Neural-network predictions for possibly hypothetical materials (not simulated directly).

crystal	symmetry	case	theory	remark	result
AcY3O6	Ia-3	interstitial Ac (Ac_i) diffusion, ion charge: 3, path: the easiest	ML-r2SCAN on a learned potential's paths	-	migration energy barrier 1.09 eV
Sr2PdPt3Zn4	P-4m2	-	ML-r2SCAN meta-GGA	-	bulk modulus B 96 GPa
Rb3NaLi3Ti3AuS10	P21/m	-	ML-r2SCAN meta-GGA	-	conduction-band effective mass 3.0 m_e
Si0.58La0.27Mg0.15OxNy glass (N/(N+O) = 0.21)	-	-	ML-r2SCAN meta-GGA	a learned potential made the glass	predicted band gap E_g including band-tail states 3.46 eV
CaLa2GeN	P4/mmm	neutral N vacancy, N-rich	ML-r2SCAN meta-GGA	-	ΔE_f 3.72 eV
Sr3TaP3O	Pnma	-	ML-r2SCAN meta-GGA	-	predicted E_g 1.71 eV
Ba2PdH6	Cmce	at 300 K	ML-r2SCAN meta-GGA	-	lattice thermal conductivity κ_pure of isotopically pure material 3.10 W m-1 K-1
CuCd2GaTe4	I-4	-	ML-r2SCAN meta-GGA	-	r2SCAN high-frequency relative permittivity 9.7
amorphous ZrO2 with a Cr3Sb metal gate	-	-	ML-r2SCAN meta-GGA	a learned potential made the glass; this method failed a lab check	gate electrode EWF 4.22 eV
Sb12Se49Si39 glass	-	-	ML-r2SCAN+D3	a learned potential made the glass	ΔE_form -0.21 eV per atom
Cmcm HfGe2(010) on R3c BiAlO3(11-20)	-	-	ML-r2SCAN+rVV10	this method failed a lab check	work of separation per unit area 2.51 J m⁻²
Sr4LiReO8	Cmmm	-	ML-r2SCAN meta-GGA	-	formation energy per atom -2.71 eV per atom
Ba2MgNi2	P4/mbm	-	ML-r2SCAN meta-GGA	without LO-TO splitting	maximum zone-center phonon frequency (no LO-TO splitting) 238 1/cm
HfNb3Cr6Cu2Ni2	I4/mmm	-	ML-PBEsol + SOC	-	intrinsic resistivity at 300 K 73 uOhm cm
C11H10O3N2S	Cm	(111) surface	ML-r2SCAN meta-GGA	-	surface formation energy 0.08 J m⁻²
Mg3Be9Zn12As16	R3	-	ML-HSE06 hybrid DFT	-	predicted E_g 1.30 eV
P-3m1 MgBr2(0001) on Fd-3m Si(100)	-	-	ML-r2SCAN+rVV10 with HSE06 band edges	-	VBO (MgBr2 relative to Si) -2.97 eV
TbLi2Ge2	P-3m1	-	ML-r2SCAN+rVV10	-	formation energy per atom -0.62 eV per atom
KLaNdF7	Pa-3	(100) surface, from the bulk band edges	ML-r2SCAN meta-GGA	4f levels left out	ionization energy 8.08 eV
amorphous HfO2 with a largely disordered LuPt metal gate	-	-	ML-r2SCAN meta-GGA	a learned potential made the glass; this method failed a lab check	gate electrode EWF 3.52 eV
AgMg2GaSe4	Pmn2_1	(110) surface	ML-r2SCAN+rVV10	-	ionization energy 6.02 eV
Ga15Se47Si38 glass	-	-	ML-r2SCAN+D3	a learned potential made the glass	predicted band gap E_g excluding band-tail states 1.80 eV
Ca3Rh8B6	Fmmm	-	ML-r2SCAN meta-GGA	-	intrinsic resistivity at 300 K 24.3 uOhm cm
Si0.51Ge0.49O2 glass	-	-	ML-r2SCAN meta-GGA	a learned potential made the glass	static dielectric constant 4.56
Mo3Si/GaN(0001) Schottky contact	-	-	ML-r2SCAN with HSE06 band edges	this method failed a lab check	E_c − E_F at the interface 0.92 eV
Sc8Nb3VCo12	P-1	-	ML-r2SCAN meta-GGA	-	ħω_p 2.71 eV
KNi5Sn	P6_3/mmc	one nickel and one tin atom with their lattice sites swapped, charge: 0	ML-r2SCAN meta-GGA	-	site-exchange energy for two neighboring atoms 1.33 eV
MoS2 monolayer/ZrSiTe interface	-	-	ML-r2SCAN+rVV10 with HSE06 band edges	this method failed a lab check	E_c − E_F at the interface 0.81 eV
TmBe5Si2Rh3	Fmmm	(101) surface	ML-r2SCAN meta-GGA	-	WF 4.32 eV
Y3SbTe6	P2_1/m	-	ML-r2SCAN and r2SCAN+rVV10	-	ion-clamped dielectric constant 12.0
Cu2CdGe3S8	P-4	at 300 K	ML-r2SCAN+rVV10	-	lattice thermal conductivity κ_pure of isotopically pure material 4.1 W m-1 K-1
TiN(100) [Fm-3m]/Sb2Se3(100) [Pnma]	-	-	ML-r2SCAN+rVV10 with HSE06 band edges	this method failed a lab check	E_c − E_F at the interface 0.01 eV